Crystal & Method & Remark & Conduction band offset ΔE$_{c}$ (positive if lower in the first layer) [eV] \\
\hline
InP/AlAs grown on GaAs(001) & ML-HSE06 + spin-orbit coupling & this method failed a lab check & 0.30 \\
Mg$_{0.25}$Zn$_{0.75}$Se/MgSe$_{0.625}$S$_{0.375}$ grown on InP(001) & ML-HSE06 + spin-orbit coupling & this method failed a lab check & 0.49 \\
Ga$_{0.8125}$In$_{0.1875}$As/AlP$_{0.0625}$As$_{0.9375}$ grown on GaAs(001) & ML-HSE06 + spin-orbit coupling & this method failed a lab check & 0.27 \\
Ge$_{0.8125}$Si$_{0.1875}$/Sn$_{0.125}$Si$_{0.875}$ grown on Si$_{0.25}$Ge$_{0.75}$(001) & ML-HSE06 + spin-orbit coupling & this method failed a lab check & -0.46 \\
Al0.9375Ga0.0625Sb/In0.375Al0.625As on GaAs(001) & ML-HSE06 + spin-orbit coupling & this method failed a lab check & 0.25 \\
Ge$_{0.34375}$Si$_{0.65625}$/Sn$_{0.03125}$Si$_{0.96875}$ grown on Si$_{0.03}$Ge$_{0.97}$(001) & ML-HSE06 + spin-orbit coupling & this method failed a lab check & -0.22 \\
Hg0.625Mg0.375Te/CdTe on CdS(001) & ML-HSE06 + spin-orbit coupling & this method failed a lab check & 0.30 \\
Al$_{0.4375}$Ga$_{0.5625}$As$_{0.75}$P$_{0.25}$/Ga$_{0.125}$Al$_{0.875}$As grown on GaAs(110) & ML-HSE06 + spin-orbit coupling & this method failed a lab check & -0.15 \\